crystal	symmetry	method	estimated direct band gap [eV]
CGeO4	Pmma	ML-HSE06 hybrid DFT	4.88
InGe3N5	P21	ML-r2SCAN meta-GGA	1.88
rubidium cobalt oxide RbCoO2	Cc	ML-r2SCAN+U+rVV10	1.73
yttrium magnesium chloride YMg2Cl7	P4_12_12	ML-r2SCAN meta-GGA	5.21
BaCo3P2O8(OH)2	R-3m	ML-HSE06 hybrid DFT	4.58
Na2Al3Te5S	P1	ML-HSE06 hybrid DFT	2.42
KCuCl2	P1	ML-r2SCAN+rVV10	2.58
magnesium niobium oxide Mg2Nb2O7	Fd-3m	ML-r2SCAN+rVV10	2.54